A fitted model's guesses (not first-principles results)

With ML-r²SCAN+rVV10, we obtain for cubic TbZn(111)/cubic HfRu(111) a contact potential difference Φ(TbZn) − Φ(HfRu) of -0.59 eV.

With ML-r²SCAN, we obtain for hexagonal scandium protactinium cobalt silicide ScPaCo₄Si₂ (space group #187) a volume-normalised absorption cross-section of a small spherical particle in water over 400–700 nm of 13.0 μm²/μm³.